{"compound": "Ba3Ir4Pt16", "space_group": "I4/mmm, #139", "system": "(116)-oriented surface", "method": "ML-r2SCAN+rVV10", "surface energy γ [J/m²]": 1.69}
{"compound": "Bi4Se", "space_group": "P-3m1, #164", "system": "(10-10)-oriented surface", "method": "ML-r2SCAN+rVV10", "surface energy γ [J/m²]": 0.52}